Neural-network predictions (not first-principles results)

According to ML-DFT-r2SCAN, the Ni host with Hf solute at T = 800 K has a GB segregation free energy of -0.9 eV.

At the ML-DFT-r2SCAN level, the Cu host with Ti solute at T = 450 K shows a GB segregation free energy of -0.5 eV.

At the ML-DFT-r2SCAN level, the Ag host with In solute at T = 600 K shows a GB segregation free energy of -0.1 eV.

At the ML-DFT-r2SCAN level, the Ni host with V solute at T = 800 K shows a GB segregation free energy of -0.2 eV.